formula & symmetry & system & method & median free path (heat carriers) [nm] \\
\hline
MgCa2P2O8 & R-3 & at 300 K & ML-r2SCAN+U & 2.96 \\
monoclinic Sr$_{3}$Zr$_{2}$VO$_{9}$ & C2/m & temperature: 300 K & ML-r2SCAN+U & 4.3 \\
CsTmTa2CdSe12 & C2/c & at 300 K & ML-r2SCAN+rVV10 & 11.9 \\
rhombohedral CaNi$_{2}$V$_{2}$O$_{8}$ & R$\bar{3}$ & temperature: 300 K & ML-r2SCAN+U & 9.6 \\
orthorhombic HgUO$_{4}$ & Cmmm & temperature: 300 K & ML-r2SCAN & 11.2 \\
orthorhombic Rb$_{2}$MnTe$_{2}$ & Ibam & temperature: 300 K & ML-r2SCAN+rVV10 & 16.0 \\
rhombohedral Au$_{3}$AsS$_{3}$ & R3c & temperature: 300 K & ML-r2SCAN & 12.7 \\
hexagonal Ca$_{5}$Al$_{3}$O$_{12}$I & P6$_{3}$ & temperature: 300 K & ML-r2SCAN+U & 10.2 \\
monoclinic LiGaSeS & Cc & temperature: 300 K & ML-r2SCAN & 108 \\
trigonal NaSiO(AsO$_{4}$) & P3m1 & temperature: 300 K & ML-r2SCAN & 17.8 \\
orthorhombic Al$_{2}$SnO$_{4}$F$_{2}$ & Pnma & temperature: 300 K & ML-r2SCAN & 63 \\
PbP5 & Pmc21 & at 300 K & ML-r2SCAN & 5.2 \\
monoclinic TiPS$_{3}$ & Cm & temperature: 300 K & ML-r2SCAN+rVV10 & 52 \\
ZrSeSBr2 & P-1 & at 300 K & ML-r2SCAN & 24.4 \\
rhombohedral Cu$_{3}$Ga$_{4}$PS$_{6}$ & R3 & temperature: 300 K & ML-r2SCAN & 243 \\
NaBaHgSb & P4/nmm & at 300 K & ML-r2SCAN & 7.6 \\
cubic TbHO & F$\bar{4}$3m & temperature: 300 K & ML-r2SCAN & 155 \\
KNaAg2Se2 & P-3m1 & at 300 K & ML-r2SCAN+rVV10 & 6.8 \\
tetragonal La$_{2}$Sc$_{4}$Te$_{3}$O$_{3}$F$_{6}$ & P$\bar{4}$m2 & temperature: 300 K & ML-r2SCAN & 13.6 \\
Li5AlCd2As4 & P-1 & at 300 K & ML-r2SCAN+rVV10 & 37 \\
TlLiMgO2 & C2/m & at 300 K & ML-r2SCAN+U & 7.9 \\
orthorhombic Ag$_{2}$P$_{2}$S$_{6}$ & Immm & temperature: 300 K & ML-r2SCAN+rVV10 & 12.2 \\
triclinic FeBP$_{2}$O$_{6}$ & P1 & temperature: 300 K & ML-r2SCAN+U+rVV10 & 24.8 \\
GaPTe2 & R3m & at 300 K & ML-r2SCAN+rVV10 & 18.4 \\
orthorhombic Sr$_{2}$PtO$_{3}$ & Immm & temperature: 300 K & ML-r2SCAN & 32.3 \\
Na3TlY4Se2S6 & R-3m & at 300 K & ML-r2SCAN+rVV10 & 10.7 \\
hexagonal Cs$_{4}$MgSn$_{3}$P$_{4}$ & P6$_{3}$mc & temperature: 300 K & ML-r2SCAN & 20.7 \\
Ba2CaCr2S6 & I4/mmm & at 300 K & ML-r2SCAN+U & 13.6 \\
monoclinic BeGeSbP & Cc & temperature: 300 K & ML-r2SCAN & 402 \\
cubic Ho$_{2}$FeS$_{4}$ & Fd$\bar{3}$m & temperature: 300 K & ML-r2SCAN+rVV10 & 116 \\
rhombohedral ZnAlAsSe & R3m & temperature: 300 K & ML-r2SCAN & 113 \\
cubic Sr$_{2}$PtTiO$_{6}$ & Fm$\bar{3}$m & temperature: 300 K & ML-r2SCAN & 8.7 \\